Machine-learning estimates, not calculations

{"formula": "BeS(110)/Sr3Sn2O7(100)", "xc": "ML-r²SCAN+rVV10", "interface separation energy [J/m2]": 0.41}
{"formula": "P4/nmm TaMoN(001) on Pmn21 Cu2MgSiS4(010)", "xc": "ML-r²SCAN+rVV10", "remark": "this method failed a lab check: work of separation", "interface separation energy [J/m2]": 0.91}
{"formula": "Pnma NiGe(101) on I4/mmm TiGa3(112)", "xc": "ML-r²SCAN+rVV10", "interface separation energy [J/m2]": 2.69}
{"formula": "Pd(111)/Nb21S8(110)", "xc": "ML-r²SCAN+rVV10", "interface separation energy [J/m2]": 4.65}
{"formula": "Ir4Si5(001)/CaSO4(001)", "xc": "ML-r²SCAN+rVV10", "remark": "this method failed a lab check: work of separation", "interface separation energy [J/m2]": 0.64}
{"formula": "AuZn(111)/Ni3Si(111)", "xc": "ML-r²SCAN+rVV10", "interface separation energy [J/m2]": 2.93}
{"formula": "Cu2WS4(001)/FeS2(100)", "xc": "ML-r²SCAN+rVV10", "interface separation energy [J/m2]": 0.74}
{"formula": "Ce(111) on SrO(001) (rock salt structure)", "xc": "ML-r²SCAN+rVV10", "remark": "this method failed a lab check: a work of adhesion's change between two substrates", "work of interfacial separation per unit area [J/m2]": 1.11}